Estimated by a model fitted to DFT

According to ML-estimated r2SCAN+rVV10, cobalt digermanide (110) grown on aluminum nitride (11-20) (remark: this method failed a lab check: work of separation) has a work of separation of 1.69 J/m².
At the ML-estimated r2SCAN+rVV10 level, PtSn (10-10) grown on rhombohedral molybdenum disulfide (0001) (remark: this method failed a lab check: work of separation) shows a work of separation of 0.48 J/m².